These calculated values have been blurred a little, so none is exact

monoclinic HfO₂, interstitial Ca diffusion, q=+2; approximate r²SCAN; 2D migration barrier in the (1̄ 0 2) plane: 2.55 eV
θ-Al₂O₃, interstitial Ni diffusion, q=+2, unpaired electrons: 2; approximate HSE; E_mig along [0 1 0]: 0.19 eV
zircon-type HfSiO₄, vacancy-assisted diffusion of substitutional F on O sites, q=+3; approximate HSE (remark: The guest and the vacancy have formal charges of one sign, so they may repel, and be kept together only by the definition; The r2SCAN search in 324 sites also met a path whose top is at only about 1.7 eV); energy barrier for three-dimensional migration: 2.45 eV